Estimates, from a fitted model

# ML-estimated mean atomic volume [Å³ per atom]; ML-estimated highest optical phonon frequency [cm-1]
Sr₂Hf₂Al₂O₉ | 12.56 856
Nb0.95P0.05N | 10.70 606
AlC₃SNCl₅O | 22.5 1808
C₅NBr₃I₂ | 24.1 1784
ErFeB2 | 11.49 696
Br₅NaSr₂ (C2/c, #15) | 32.0 178
Zr₂Te₂F₂O₅ | 16.04 749
NBe₂ | 7.16 932
Te₂B | 26.6 682
In₃Pb₁₀Br₂.₂₅Cl₀.₇₅O₁₃ | 20.1 628
Eu₂Hf₂O₅S₂ | 15.66 595
La2ScCoO6 | 12.29 709
NaGaAu | 20.2 211
SnHfO₃ | 16.64 669
Cs₂AsP₂O₈ (Pnma, #62) | 18.06 1220
Ta₉Sr₂Se₆ | 20.9 233
CaC₂(SeN)₂ (C2/c, #15) | 19.13 1948
Cs₃Al₄P₂O₈F₉ | 14.49 1109
ErNbO₄ | 12.15 816